{"formula": "orthorhombic Mn5Pd", "sg": "Cmmm", "xc": "ML-r2SCAN meta-GGA", "interband imaginary permittivity ε″ at 2 eV": 19}
{"formula": "rhombohedral CaThSb2", "sg": "R-3m", "xc": "ML-r²SCAN+rVV10", "interband imaginary permittivity ε″ at 2 eV": 10}
{"formula": "orthorhombic TiSn2", "sg": "Fddd", "xc": "ML-r2SCAN meta-GGA", "interband imaginary permittivity ε″ at 2 eV": 20}
{"formula": "orthorhombic Ba4Tb8Ag5Pt2", "sg": "Cmmm", "xc": "ML-r2SCAN meta-GGA", "interband imaginary permittivity ε″ at 2 eV": 12}
{"formula": "orthorhombic Sc3Mo", "sg": "Pnma", "xc": "ML-r2SCAN meta-GGA", "interband imaginary permittivity ε″ at 2 eV": 25}
{"formula": "tetragonal Lu2Sc6ZnNi2Sn3Pt6", "sg": "P4/mbm", "xc": "ML-r2SCAN meta-GGA", "interband imaginary permittivity ε″ at 2 eV": 19}
{"formula": "cubic Cd6CrS8", "sg": "Fm-3m", "xc": "ML-r2SCAN meta-GGA", "interband imaginary permittivity ε″ at 2 eV": 0.9}
{"formula": "Ni3ScGa4", "sg": "R3", "xc": "ML-r2SCAN meta-GGA", "interband imaginary permittivity ε″ at 2 eV": 23}
{"formula": "Y3Ga4Al4", "sg": "Immm", "xc": "ML-r2SCAN meta-GGA", "interband imaginary permittivity ε″ at 2 eV": 26}
{"formula": "hexagonal ScHf", "sg": "P-6m2", "xc": "ML-r2SCAN meta-GGA", "interband imaginary permittivity ε″ at 2 eV": 21}
{"formula": "tetragonal La2Mn4In2AuN3", "sg": "P-4m2", "xc": "ML-r2SCAN meta-GGA", "interband imaginary permittivity ε″ at 2 eV": 15}
{"formula": "AuNi2", "sg": "Pnma", "xc": "ML-r2SCAN meta-GGA", "interband imaginary permittivity ε″ at 2 eV": 18}
{"formula": "ScSnSe", "sg": "P4/nmm", "xc": "ML-r²SCAN+rVV10", "interband imaginary permittivity ε″ at 2 eV": 10}
{"formula": "Sr5Mg10Fe6N9", "sg": "Pnnm", "xc": "ML-r2SCAN meta-GGA", "interband imaginary permittivity ε″ at 2 eV": 8}
{"formula": "rhombohedral VSbO3", "sg": "R-3m", "xc": "ML-r²SCAN+U", "interband imaginary permittivity ε″ at 2 eV": 3.1}
{"formula": "tetragonal Ta5Pd4Cu", "sg": "P4/mmm", "xc": "ML-r2SCAN meta-GGA", "interband imaginary permittivity ε″ at 2 eV": 19}